Output of a DFT surrogate for materials that may not exist (not simulated directly).

According to ML-DD-r2SCANH with spin-orbit coupling, K2Na2Hf2Pb2C3O9 (C2/c, #15) has a predicted band gap of 4.2 eV. At the ML-r²SCAN level, an isolated Mn solute atom in face-centered cubic Rh shows a solution energy relative to the elemental solute of -0.8 eV. According to ML-r2SCAN+rVV10, K3YSc2Se6 (C2/m, #12) has a conduction-band effective mass of 0.7 m_0. According to ML-r2SCAN+U, LiFeGe2O6 (C2/c) (remark: without LO-TO splitting) has a highest optical phonon frequency at Γ of 876 1/cm. According to ML-r²SCAN, a neutral missing silicon atom (VSi) in HfSi8C7 (R3m, #160) (Si-rich) has an energy of formation of 1.8 eV. At the ML-r2SCAN+rVV10 level, C4H7N8NaO3 (P-1) shows a formation energy from the elements of -0.3 eV per atom. At the ML-r²SCAN level, (SiO2)0.726(Al2O3)0.21(Sc2O3)0.064 glass (remark: a learned potential made the glass) shows a predicted Eg (with band tails) of 4.4 eV. According to ML-r²SCAN, the (221) surface of Ba3Y2F12 (P4/mbm) (from the bulk band edges) has a VBM depth below vacuum of 8.2 eV.